a-Ge<sub>42</sub>Te<sub>26</sub>Ga<sub>17</sub>S<sub>15</sub> by ML-r²SCAN+rVV10 (remark: a learned potential made the glass) -> ΔE<sub>f</sub> -0.11 eV/atom
TlThSe<sub>2</sub>Cl [P2<sub>1</sub>/m], thorium-on-chlorine antisite defect (ThCl), growth conditions most conducive to defect formation by ML-r²SCAN+rVV10 with HSE06 band edges (remark: further charges may be stable) -> energy of defect formation with the Fermi level at the gap centre 2.75 eV
a-SnO<sub>2</sub>–In<sub>2</sub>O<sub>3</sub>–SiO<sub>2</sub>–Al<sub>2</sub>O<sub>3</sub> (57.8 mol% SnO<sub>2</sub>, 15.1 mol% In<sub>2</sub>O<sub>3</sub>, 21.7 mol% SiO<sub>2</sub>, 5.4 mol% Al<sub>2</sub>O<sub>3</sub>) by ML-r²SCAN (remark: a learned potential made the glass) -> ε(0) 12.5
TaCo<sub>2</sub>Al<sub>5</sub> [I4/mmm] by ML-r²SCAN -> bulk modulus B<sub>0</sub> 161 GPa
Cu3MoO6 [Ia-3] by ML-r²SCAN -> ΔH<sub>f</sub> -1.20 eV/atom
a-SiO<sub>2</sub>-MgO-Al<sub>2</sub>O<sub>3</sub> (molar ratio 86.2:11.3:2.6) by ML-r²SCAN+rVV10 (remark: a learned potential made the glass) -> Young's modulus 72 GPa
amorphous Si9S91 by an ML model of a learned potential -> density (d) 1.89 g/cm^3
Ta<sub>2</sub>AlC/Ga<sub>2</sub>AsP(110) interface by ML-r²SCAN -> interfacial energy γ 0.61 J/m²
willemite (zinc silicate), iridium-on-silicon substitution (IrSi) by an ML model of the study of a defect (r²SCAN, against HSE06's band edges, with one trapped carrier's self-interaction removed) (remark: further charges may be stable) -> defect formation energy for a midgap Fermi level, minimized over the allowed atomic chemical potentials 2.87 eV
Ga6Si6TcRu2Pt4 [P4/m] by ML-r²SCAN -> estimated E<sub>g</sub> 0.00 eV
FeNi on GaN(10-10) by ML-r²SCAN with HSE06 band edges (remark: this method failed a lab check) -> n-type Schottky barrier 1.18 eV
Hf<sub>2</sub>W<sub>3</sub>Os [R-3m], (01-12) facet by ML-r²SCAN -> surface energy σ 3.18 J/m²
a-Te<sub>63</sub>Sb<sub>22</sub>Ga<sub>8</sub>Ge<sub>7</sub> by ML-r²SCAN+rVV10 (remark: a learned potential made the glass) -> Young's modulus 21.9 GPa
LiBC<sub>2</sub>O<sub>4</sub>F<sub>2</sub> [Cm] by ML-r²SCAN -> electron band mass 8.0 m_0
monolayer SnSe2 on Nb(110) by ML-r²SCAN+rVV10 -> unrelaxed W<sub>sep</sub> 6.89 J/m²
Y<sub>3</sub>NbO<sub>7</sub> [P-1] by ML-r²SCAN+U -> effective hole mass 3.14 m_0